Estimates, from a fitted model

Each compound, then its ML-estimated Young's modulus [gigapascals]
GaNZr2, 240
Hf0.91Zr0.09B2, 541
Fe2Ga3Hg9N4, 74
Lu3Ta0.83Nb0.17O7, 210
Er3.8Ca1.2Ge4, 120
Ta0.85Nb0.15C0.994, 512
O7Sc2Sn2, 270
Ti2GeN, 240
cubic Hf0.12Ta0.88C0.94 [No. 225], 508
Ti4HfN4O, 380
C2Mo5P, 370
Ta0.54Co0.3Al0.112Ge0.048, 250
BeBi2O4, 80
Sc2Ge2O7 [C2/m], 180
SeNiV0.95Nb0.05, 140
K0.21O3Rb0.79Ta, 250